Values estimated by a neural network for real and hypothetical materials (not calculations):

[ML-r²SCAN+rVV10 with HSE06 band edges] P4/nmm LiOH(001) on F-43m AlAs(110): barrier height for holes going from LiOH to AlAs = -0.79 eV
[ML-r²SCAN+rVV10 with HSE06 band edges] P-4m2 InGaSb2(100) [zincblende (110)] on Pnnm InS(100): barrier height for holes going from InGaSb₂ to InS = 1.92 eV
[ML-r²SCAN+rVV10 with HSE06 band edges] F-43m ZnSe(110) on I-42d MgGeP2(001): barrier height for holes going from ZnSe to MgGeP₂ = -0.37 eV
[ML-r²SCAN+rVV10 with HSE06 band edges] R-3m Bi4Te3(10-14) on Fd-3m Si(100): barrier height for holes going from Bi₄Te₃ to Si = 0.50 eV